Surrogate-model predictions

Pm-3n Nb3Au(111) on Pnnm Zr2Se(010) by ML-r2SCAN+rVV10 => work of interfacial separation 3.11 J/m2